{"formula": "Fm-3m SnTe(110) on I-42d CuAlS2(110), fit 2", "xc": "ML-r2SCAN+rVV10 with HSE06 band edges", "valence-band edge of the film above that of the substrate [eV]": 1.25}